Compound	Symmetry	Method	RMS Fermi velocity [×10⁵ m/s]
tetragonal Ru3Ra2Ba4O12	I4/mmm, No. 139	ML-r2SCAN	4.44